monoclinic P5N2 (space group Cc) was studied in ML-r2SCAN, where its estimated band gap equals 1.29 eV. Within ML-r2SCAN+rVV10, amorphous silicon aluminum potassium strontium oxide (Si0.51Al0.3K0.16Sr0.03O1.58) (remark: a learned potential made the glass) is found to have a formation energy relative to the pure elements of -3.02 eV per atom. BaMg2Sb2 (0001) covered by OsSb2 (110) was studied in ML-r2SCAN+rVV10 with HSE06 band edges, where its VBO (OsSb2 − BaMg2Sb2) equals -0.31 eV. The (001) surface of Mg2In2Te5 (space group P21) was studied in an ML model of the study of adsorption in HSE06+D4 (starting from r2SCAN+rVV10's structures), where its energy change on oxygen adsorption using the HSE06 hybrid functional with Grimme's D4 dispersion equals 1.40 eV. Within ML-HSE06, triclinic CaB2TeO6 (space group P1) is found to have an ε_inf of 3.31. Within ML-r2SCANh, Rb4CsTa5O15 (space group Pmm2) (remark: without LO-TO splitting) is found to have an ω_max(Γ) of 886 cm^-1. the interface of InxAl1−xP (x = 0.1875) with AlxGa1−xP (x = 0.0625) grown on GaAs(001) was studied in ML-HSE06 + SOC (remark: this method failed a lab check), where its CBO (Al0.0625Ga0.9375P − In0.1875Al0.8125P) equals 0.14 eV. The (10-10) surface of BaPtSn (space group P-62m) was studied in ML-RPBE, where its H adsorption energy (RPBE) equals -0.22 eV. Within ML-r2SCAN, hexagonal disodium diselenide (Na2Se2) (space group P6_3/mmc) is found to have a direction-averaged phonon thermal conductivity of the isotopically pure crystal at 300 K from the Boltzmann transport equation with r2SCAN of 1.23 W m⁻¹ K⁻¹. Within ML-r2SCAN, a Co3Zr gate electrode on a-HfO2, with 7 O/nm² at the interface (remark: a learned potential made the glass; this method failed a lab check) is found to have an effective work function of the metal on the dielectric of 4.26 eV. Bi3Cu on amorphous Al2O3 was studied in ML-r2SCAN (remark: a learned potential made the glass), where its unrelaxed W_sep equals 0.18 J/m². monoclinic Cu2Mo2O5 (space group P2_1/c) was studied in ML-r2SCAN, where its estimated band gap equals 0.00 eV. monoclinic PbPaCl6 (space group C2/m) was studied in ML-r2SCAN+rVV10, where its CBM effective mass equals 4.5 m_e. Within ML-r2SCAN+U and HSE06, monoclinic Al3Fe3Cu7SiO18 (space group P2) is found to have a static dielectric constant κ of 11.4. Within ML-r2SCAN, orthorhombic H2SeO3 (space group P2_12_12_1) is found to have a CBM effective mass of 2.04 m_e. Within ML-HSE06, tetragonal AlTiAs (space group P4/nmm) is found to have an estimated band gap of 0.00 eV. H in an interstitial position in orthorhombic HgBeTe2 (space group Pna2_1) was studied in an ML model of the study of a defect (r2SCAN+rVV10, against HSE06's band edges) (remark: further charges may be stable), where its defect formation enthalpy at mid-gap EF under the growth conditions most favourable to the defect equals 1.81 eV. SnSb2Te4 (0001) covered by ZnAs2 (100) was studied in ML-r2SCAN+rVV10 with HSE06 band edges, where its VBO (ZnAs2 − SnSb2Te4) equals 0.23 eV. Within ML-HSE06 on a learned potential's paths, migration of the H interstitial in superhydrous phase B (Mg10Si3O14(OH)4) (space group Pnnm) (ion charge: 1, path: the easiest) is found to have a migration barrier of 0.53 eV. Within ML-r2SCAN, As dissolved in Ta at 550 K is found to have a grain-boundary segregation free energy ΔG_seg of -1.44 eV. a stack with a mixed oxide of radium (75%) and lutetium (25%) between amorphous SiO2 and amorphous HfO2 was studied in ML-r2SCAN (remark: a learned potential made the glass; this method failed a lab check; the HfO2 is largely crystalline), where its Vth change equals -0.906 V. As on S's site in Zn3MnS4 (space group P-43m) (in the growth that favours it most) was studied in ML-r2SCAN+rVV10 with HSE06 band edges (remark: further charges may be stable), where its defect formation enthalpy with the Fermi energy at midgap equals 0.86 eV. Within ML-HSE06, a substitutional Nb impurity at the Ti site in monoclinic Cu2TiSe3 (space group C2/m) (remark: further charges may be stable) is found to have a transition level ε(0/+1) measured from the VBM of 0.44 eV. monoclinic Y2ZrO5 (space group C2/c) was studied in ML-r2SCAN, where its estimated band gap equals 4.41 eV. Within ML-HSE06, amorphous LaSiYON (18.5 at.% La, 18.1 at.% Si, 4.5 at.% Y, 35.3 at.% O and 23.6 at.% N) (remark: a learned potential made the glass) is found to have an estimated electronic gap counting tail states of 3.90 eV. Within ML-r2SCAN, tetragonal La2YGaO (space group P4/mmm) is found to have a plasma energy ħω_p (r2SCAN) of 3.85 eV. hexagonal TaNbS3 (space group P6_322) was studied in ML-r2SCAN and HSE06, where its static dielectric constant κ equals 15.0. hexagonal GdIn2 (space group P6/mmm) was studied in ML-r2SCAN, where its B0 equals 60 GPa. A (1 3 1) slab of monoclinic Sc6NbSe5 (space group C2/m) was studied in ML-r2SCAN, where its surface energy per unit area equals 0.66 J/m². amorphous Ta-Ni-Ti (23 at.% Ni and 20 at.% Ti, balance Ta) was studied in ML-r2SCAN (remark: a learned potential made the glass), where its formation energy relative to the pure elements equals 0.02 eV per atom. Rh (001) on a Ti-terminated Ti2SC (0001) substrate was studied in ML-r2SCAN+rVV10 (remark: this method failed a lab check), where its work of separation equals 5.93 J/m². orthorhombic Ce3Pd4Zn4 (space group Immm) was studied in ML-r2SCAN, where its formation energy equals -0.66 eV per atom.